Q: What does ML-r2SCAN with HSE06's shift give for a-Si0.61Mg0.27B0.12O0.684N0.657 (remark: a learned potential made the glass; this method failed a lab check)?
A: The predicted Tauc gap is 5.09 eV.